ML-r2SCAN predicts that DyCoGa5 (P4/mmm) has a reflectance at 450 nm of 58.4 %.